Estimated by a model fitted to DFT

With estimated r2SCAN+rVV10, we obtain for antiperovskite Ti3InN(100) deposited on TaN(11-20) (P-62m) a work of separation of 4.7 J/m². Calculations on α-Ga(100) deposited on CsCl-type NdZn(111) with estimated r2SCAN+rVV10 yield a work of separation of 2.3 J/m². With estimated r2SCAN+rVV10, we obtain for Ir(001)/TiO2(101) (rutile type) (remark: this method failed a lab check: a work of adhesion's change between two substrates) a work of separation of 2.1 J/m². With estimated r2SCAN+rVV10, we obtain for hexagonal C(0001) deposited on hexagonal WC(11-20) a work of separation of 0.9 J/m².